ML estimates for possibly hypothetical materials (not simulated directly)

## Ca9Ba3Se8S4 (Pbam, #55)
ML-HSE results
estimated band gap Eg: 2.8 eV

## Be24Ge3ZrO32 (Pm-3m, #221)
ML-HSE results
estimated band gap Eg: 5.8 eV

## Zn3HgFr2F12 (C2/m, #12)
ML-HSE results
estimated band gap Eg: 0.0 eV

## MoRa2Si2O7Cl (P4bm, #100)
ML-HSE results
estimated band gap Eg: 3.5 eV

## Pb2CaP2 (P63/mmc, #194)
ML-HSE results
estimated band gap Eg: 0.6 eV

## Na2FeTe2(C2O4)6·4H2O (P-1, #2)
ML-HSE results
estimated band gap Eg: 2.3 eV

## Al4P2I3Cl3 (I-4, #82)
ML-PBE0 results
estimated band gap Eg: 4.3 eV

## PbPr2Ge2S8 (Cc)
ML-HSE results
remark: 4f levels left out
estimated band gap Eg: 3.0 eV